{"formula": "junction between SrSn0.5Ti0.5O3 and Ba0.5Sr0.5HfO3 on SrTiO3(001)", "xc": "an ML model of a dielectric-dependent hybrid + SOC", "remark": "this method failed a lab check", "conduction band offset Ec(Ba0.5Sr0.5HfO3) − Ec(SrSn0.5Ti0.5O3) [eV]": 0.6}
{"formula": "Sr2ZrF8", "sg": "I-42m", "case": "(101) surface", "xc": "ML-r2SCAN", "specific surface energy [J m⁻²]": 0.5}
{"formula": "BaLaMg2Rh", "sg": "P4mm", "xc": "ML-r2SCAN", "incompressibility [GPa]": 31}
{"formula": "N in Al at 900 K", "xc": "ML-r2SCAN", "free energy of grain boundary segregation [eV]": -0.3}
{"formula": "Na4Pm2TlAl(12-32)", "sg": "R-3m, no. 166", "xc": "ML-r2SCAN", "specific surface energy [J m⁻²]": 0.6}
{"formula": "LaP5F12", "sg": "R-3m, no. 166", "xc": "ML-HSE06", "high-frequency dielectric constant": 2.5}
{"formula": "RaZnOTe", "sg": "P63mc, no. 186", "xc": "ML-r²SCAN and r²SCAN+rVV10", "static dielectric constant ε0": 11}
{"formula": "VCl2·H2O", "sg": "Pna21, no. 33", "xc": "ML-r²SCAN+U+rVV10", "formation energy [eV per atom]": -1.4}
{"formula": "BeB2C4", "sg": "Cm", "xc": "ML-r2SCAN", "incompressibility [GPa]": 177}
{"formula": "BaMg(CO3)F2", "sg": "P63/m, no. 176", "case": "O-on-F antisite (O_F)", "xc": "ML-HSE06", "remark": "further charges may be stable", "E(0/-1) - E_VBM [eV]": 3.2}
{"formula": "crystalline TaAlN2/a-HfO2 stack, with 7 O/nm² at the interface", "xc": "ML-r2SCAN", "remark": "a learned potential made the glass", "rigid work of separation [J m⁻²]": 4.9}
{"formula": "NaGa5S8", "sg": "P-42m, no. 111", "case": "vacancy on the Na sublattice (V_Na), in the growth environment that most promotes this defect", "xc": "ML-r²SCAN+rVV10 with HSE06 band edges", "remark": "further charges may be stable", "ΔHf (EF = E_VBM + Eg/2) [eV]": 0.3}
{"formula": "Ag6S", "sg": "R-3m, no. 166", "xc": "ML-r²SCAN+rVV10", "incompressibility [GPa]": 95}
{"formula": "LiCa3OsSe6(11-20)", "sg": "R-3c, no. 167", "case": "from the bulk band edges", "xc": "ML-HSE06", "IP [eV]": 4.5}
{"formula": "ZrSb(PO4)3", "sg": "R3c, no. 161", "xc": "ML-r2SCAN", "remark": "without LO-TO splitting", "highest Γ-point phonon frequency [cm⁻¹]": 1290}
{"formula": "Sr4Sc2NiGa2O11", "sg": "C2/m, no. 12", "xc": "ML-r²SCAN, quasi-harmonic to first order", "αV/3 at 300 K (r2SCAN) [10⁻⁶/K]": 11}
{"formula": "amorphous SiO2–HfO2 dielectric stack incorporating a layer of Sn–In–O with cation fractions of 50% Sn and 50% In", "xc": "ML-r2SCAN", "remark": "a learned potential made the glass; this method failed a lab check; the HfO2 is largely crystalline", "Vt shift [V]": -0.08}
{"formula": "monolayer SnS2 on Sb(0001)", "xc": "ML-r²SCAN+rVV10", "unrelaxed W_sep [J m⁻²]": 0.3}
{"formula": "Mg3In2Ge3O12", "sg": "Ia-3d, no. 230", "case": "Mg–In antisite pair, charge: 0", "xc": "ML-r2SCAN", "formation energy of a close antisite pair [eV]": 0.8}
{"formula": "La0.5Bi0.5Al0.75Sc0.25O3/PbTiO3 on Sr0.5Pb0.5Ti0.75Ge0.25O3(001)", "xc": "an ML model of a dielectric-dependent hybrid + SOC", "remark": "this method failed a lab check", "valence band offset Ev(La0.5Bi0.5Al0.75Sc0.25O3) − Ev(PbTiO3) [eV]": -0.8}
{"formula": "amorphous Sn64Si36 oxide", "xc": "ML-r²SCAN with HSE06's shift", "remark": "a learned potential made the glass; this method failed a lab check", "estimated Tauc gap [eV]": 3.1}
{"formula": "Hf3Al3C5(0001)/Cu3VS4(110) interface", "xc": "ML-r²SCAN+rVV10", "remark": "this method failed a lab check", "ideal work of separation (W_sep) [J m⁻²]": 1.9}
{"formula": "C6H12PON3", "sg": "R3m, no. 160", "xc": "ML-r²SCAN+rVV10", "me* [m_0]": 1.9}
{"formula": "MoTe", "sg": "P63/m", "case": "(21-30) surface", "xc": "ML-LDA", "specific surface energy [J m⁻²]": 0.2}
{"formula": "PrScSiO5", "sg": "C2/c", "case": "interstitial Sc", "xc": "ML-HSE06", "remark": "further charges may be stable; 4f levels left out", "E(+1/0) - E_VBM [eV]": 5.7}
{"formula": "Ag2HgSiTe3Se", "sg": "Cm", "case": "(13-1) surface", "xc": "ML-r2SCAN", "specific surface energy [J m⁻²]": 0.3}
{"formula": "BN", "sg": "F-43m, no. 216", "case": "interstitial H (H_i)", "xc": "ML-HSE06", "remark": "further charges may be stable", "E(+1/0) - E_VBM [eV]": 3.9}
{"formula": "Pt2PbGeAs4", "sg": "P-43n, no. 218", "xc": "ML-DD-RSH-CAM with spin-orbit coupling", "estimated VBM–CBM gap [eV]": 0.1}
{"formula": "Au(001)/WO3(010) (monoclinic tungsten trioxide type)", "xc": "ML-r²SCAN+rVV10 with HSE06 band edges", "n-type barrier height [eV]": 0.2}
{"formula": "Mg4Ta6Mo6BGeC9", "sg": "P1", "case": "(111) surface", "xc": "an ML model of the study of adsorption in HSE06 (starting from r²SCAN's structures)", "Ead of C using HSE06 [eV]": 1.7}
{"formula": "ScHfSbO6", "sg": "P312, no. 149", "case": "Hf-on-Sc antisite (Hf_Sc)", "xc": "ML-r²SCAN with HSE06 band edges", "remark": "further charges may be stable", "E(0/-1) - E_VBM [eV]": 4.4}
{"formula": "Zr2GeO6", "sg": "P-31m, no. 162", "xc": "ML-B3LYP", "high-frequency dielectric constant": 4.6}